* Ba6SnBi4S16 in P1, triclinic: ML-HSE06 hybrid DFT estimated energy gap 1.97 eV
* CaBe4CN2 in P4/mmm: ML-HSE06 hybrid DFT estimated energy gap 2.08 eV
* SnSe3 in P21/m: ML-HSE06 hybrid DFT estimated energy gap 0.00 eV
* Na2InTi(PO4)3 in Cc, monoclinic: ML-HSE06 hybrid DFT estimated energy gap 4.50 eV
* CrGa2BiTeO9 in P1, triclinic: ML-HSE06 hybrid DFT estimated energy gap 3.36 eV
* SnMnAl4Se8 in P-4, tetragonal: ML-HSE06 hybrid DFT estimated energy gap 1.78 eV
* AgCdBeYS4 in Pc, monoclinic: ML-HSE06 hybrid DFT estimated energy gap 3.01 eV
* Sr3N2 in R-3c, rhombohedral: ML-HSE06 hybrid DFT estimated energy gap 0.97 eV
* Ni7S16 in R-3, rhombohedral: ML-HSE06 hybrid DFT estimated energy gap 0.00 eV
* BaNiP2 in Pmma, orthorhombic: ML-HSE06+D3 estimated energy gap 0.00 eV
* Ra2P3O6(O2) in I-42m, tetragonal: ML-HSE06 hybrid DFT estimated energy gap 4.42 eV
* Zn3Cr2Bi8Sb12 in P2_1/c, monoclinic: ML-HSE06 hybrid DFT estimated energy gap 0.00 eV
* ULa6O12 in R-3, rhombohedral: ML-HSE06 hybrid DFT estimated energy gap 3.77 eV
* C6H18As4O4 in P21/c: ML-HSE06 hybrid DFT estimated energy gap 5.12 eV
* C12H12O7 in P-1, triclinic: ML-HSE06 hybrid DFT estimated energy gap 4.07 eV
* Ba2CdTe4 in Pc: ML-HSE06 hybrid DFT estimated energy gap 0.97 eV
* Ba3Zn2As2P2 in C2/m, monoclinic: ML-HSE06 hybrid DFT estimated energy gap 0.15 eV
* MgMn3O4 in R3m, rhombohedral: ML-HSE06 hybrid DFT estimated energy gap 2.23 eV
* LaMg2H7 in P4_12_12, tetragonal: ML-HSE06 hybrid DFT estimated energy gap 3.45 eV
* LaBi2F11 in Ibam: ML-HSE06 hybrid DFT estimated energy gap 0.00 eV
* TlBeBr3 in P1: ML-HSE06 hybrid DFT estimated energy gap 4.71 eV
* Li2CaScPd2PbSn in P-4m2, tetragonal: ML-HSE06 hybrid DFT estimated energy gap 0.00 eV
* delafossite AgTmO2: ML-G0W0 with spin-orbit coupling (remark: 4f levels left out) estimated energy gap 3.94 eV
* AgPtSe2 in I4_1/amd, tetragonal: ML-HSE06 hybrid DFT estimated energy gap 0.00 eV
* IrSbS in P2_13, cubic: ML-GW (G0W0 from r2SCAN) estimated energy gap 2.05 eV
* norbergite-type Al3BO6: ML-HSE06 hybrid DFT estimated energy gap 7.89 eV
* Sr8MnGa4Fe3O24 in Fm-3m, cubic: ML-HSE06 hybrid DFT estimated energy gap 0.00 eV
* AlBr3 in Pm-3n, cubic: ML-GW (G0W0 from r2SCAN) estimated energy gap 6.30 eV
* Sc6Si10O29 in P-1, triclinic: ML-HSE06 hybrid DFT estimated energy gap 6.40 eV
* InSbO3 in Pm, monoclinic: ML-HSE06 hybrid DFT estimated energy gap 3.09 eV
* Cs3Y3HfS8 in P2_1, monoclinic: ML-HSE06 hybrid DFT estimated energy gap 2.87 eV
* HfCrN2 in P6_3/mmc, hexagonal: ML-HSE06 hybrid DFT estimated energy gap 0.00 eV